ML-HSE06 on a learned potential's paths predicts that tellurium vacancy (V_Te) diffusion in ordered MgTe₀.₂₅Se₀.₇₅ [R3̄m] (ion charge: 2, path: the easiest) has an E_m of 1.43 eV.

ML-r2SCAN on a learned potential's paths predicts that Si migration by the vacancy mechanism in Cu2SiSe3 [Cc] (charge: 2, path: the easiest) has an E_m of 0.92 eV.

ML-r2SCAN on a learned potential's paths gives Ge migration by the interstitial mechanism in UCoGe [P63/mmc] (path: the easiest) an E_m of 0.45 eV.

ML-r2SCAN on a learned potential's paths gives Alᵢ diffusion in YAl [Cmcm] (path: the easiest) an E_m of 0.84 eV.

ML-r2SCAN on a learned potential's paths gives Mgᵢ diffusion in chalcopyrite MgSnP₂ (ion charge: 2, path: the easiest) an E_m of 0.80 eV.

ML-HSE06 on a learned potential's paths gives N migration by the vacancy mechanism in C13H11NO4 [P-1] (charge: 3, path: the easiest) an E_m of 1.26 eV.

ML-HSE06 on a learned potential's paths predicts that Baᵢ diffusion in Ba₃SrNb₂O₉ [P6₃/mmc] (ion charge: 2, path: the easiest) has an E_m of 0.40 eV.

ML-r2SCAN+rVV10 on a learned potential's paths predicts that sulfur vacancy (V_S) diffusion in ordered Hf₀.₅Zr₀.₅SeS [P4̄m2] (ion charge: -2, path: the easiest) has an E_m of 1.52 eV.

ML-HSE06 on a learned potential's paths gives Ca migration by the interstitial mechanism in CaAc2B10O19 [C2] (charge: 2, path: the easiest) an E_m of 1.87 eV.

ML-HSE06 on a learned potential's paths predicts that oxygen vacancy (V_O) diffusion in InScO₃ [P6₃/mmc] (ion charge: -2, path: the easiest) has an E_m of 1.00 eV.

ML-r2SCAN on a learned potential's paths predicts that strontium vacancy (V_Sr) diffusion in SrTiO₃ [P1̄] (ion charge: 2, path: the easiest) has an E_m of 1.38 eV.

ML-HSE06 on a learned potential's paths predicts that yttrium vacancy (V_Y) diffusion in YCsO₂ [P6̄m2] (ion charge: 2, path: the easiest) has an E_m of 2.09 eV.

ML-r2SCAN on a learned potential's paths predicts that Sr migration by the vacancy mechanism in Sr4PtO6 [R-3c] (charge: 2, path: the easiest) has an E_m of 1.43 eV.

ML-r2SCAN on a learned potential's paths predicts that arsenic vacancy (V_As) diffusion in HfTaCAs [P3̄m1] (path: the easiest) has an E_m of 2.68 eV.

ML-r2SCAN on a learned potential's paths predicts that Rhᵢ diffusion in V₃Rh₄Zn [Pmma] (path: the easiest) has an E_m of 0.39 eV.

ML-r2SCAN+U on a learned potential's paths gives Oᵢ diffusion in BiCrHfO₆ [P3̄m1] (ion charge: -2, path: the easiest) an E_m of 1.28 eV.

ML-r2SCAN on a learned potential's paths predicts that sulfur vacancy (V_S) diffusion in CaSn₂Ge(SO₄)₆ [R3] (ion charge: 2, path: the easiest) has an E_m of 2.02 eV.

ML-r2SCAN on a learned potential's paths predicts that Moᵢ diffusion in VMo₂ [Fd3̄m] (path: the easiest) has an E_m of 0.27 eV.

ML-HSE06 on a learned potential's paths predicts that K migration by the vacancy mechanism in K2Sr8Te9 [P4/nmm] (charge: 1, path: the easiest) has an E_m of 1.06 eV.

ML-r2SCAN on a learned potential's paths predicts that Pᵢ diffusion in Y₂NiP₁₀ [I4/mmm] (path: the easiest) has an E_m of 0.84 eV.

ML-HSE06 on a learned potential's paths gives iron vacancy (V_Fe) diffusion in Rb₃Fe₃WO₉ [P4̄2₁c] (ion charge: 3, path: the easiest) an E_m of 1.37 eV.

ML-r2SCAN on a learned potential's paths predicts that Siᵢ diffusion in Sc₃Si₂ [P4/mbm] (path: the easiest) has an E_m of 1.12 eV.

ML-HSE06 on a learned potential's paths predicts that Sᵢ diffusion in Rb₄YNp₃S₈ [R3̄m] (path: the easiest) has an E_m of 0.60 eV.

ML-r2SCAN on a learned potential's paths predicts that Mgᵢ diffusion in corundum-type Mg₄Nb₂O₉ (ion charge: 2, path: the easiest) has an E_m of 2.09 eV.